Surrogate-model predictions

{"compound": "cobalt monoboride (001) on zirconium carbide (100)", "method": "surrogate r2SCAN+rVV10", "work of separation [J/m²]": 3.15}
{"compound": "PtSn2(110) on gold(100)", "method": "surrogate r2SCAN+rVV10", "work of separation [J/m²]": 1.91}
{"compound": "PtSn2(110) on Zr2Ni(110)", "method": "surrogate r2SCAN+rVV10", "work of separation [J/m²]": 2.9}
{"compound": "zirconium monosulfide (001) on zinc fluoride (100)", "method": "surrogate r2SCAN+rVV10", "remark": "this method failed a lab check: work of separation", "work of separation [J/m²]": 0.89}
{"compound": "interface between gold(001) and thorium dioxide (111)", "method": "surrogate r2SCAN+rVV10", "remark": "this method failed a lab check: a work of adhesion's change between two substrates", "work of separation [J/m²]": 0.81}
{"compound": "dimolybdenum boride (101) on PdCu3(100)", "method": "surrogate r2SCAN+rVV10", "work of separation [J/m²]": 3.91}
{"compound": "I4/mmm MoSi2(001) on Pm-3n V3Sb(100)", "method": "surrogate r2SCAN+rVV10", "work of separation [J/m²]": 3.75}
{"compound": "C2 Ni5Ge3(100) on Pm-3m Cu3Au(110)", "method": "surrogate r2SCAN+rVV10", "work of separation [J/m²]": 3.09}
{"compound": "Pm-3m TmIn3(100) on Pm-3m TiRu(110)", "method": "surrogate r2SCAN+rVV10", "work of separation [J/m²]": 3.1}
{"compound": "niobium diantimonide (20-1) on scandium dodecaboride (110)", "method": "surrogate r2SCAN+rVV10", "work of separation [J/m²]": 1.95}
{"compound": "P6/mmm LaGa2(10-11) on Cmcm YGe3(010)", "method": "surrogate r2SCAN+rVV10", "work of separation [J/m²]": 2}
{"compound": "Pnma NiGe(101) on P-3m1 Ti2O(10-10)", "method": "surrogate r2SCAN+rVV10", "work of separation [J/m²]": 4.31}
{"compound": "MgPd(110) on neodymium gallate (100)", "method": "surrogate r2SCAN+rVV10", "remark": "this method failed a lab check: work of separation", "work of separation [J/m²]": 1.77}
{"compound": "silicon ditelluride (10-10) on arsenic telluride (001)", "method": "surrogate r2SCAN+rVV10", "remark": "this method failed a lab check: work of separation", "work of separation [J/m²]": 0.21}
{"compound": "Zr5Al3C(0001) on SrZn2P2(0001)", "method": "surrogate r2SCAN+rVV10", "remark": "this method failed a lab check: work of separation", "work of separation [J/m²]": 2.12}
{"compound": "Cu2HgGeS4(110) on gallium phosphide (110)", "method": "surrogate r2SCAN+rVV10", "work of separation [J/m²]": 0.92}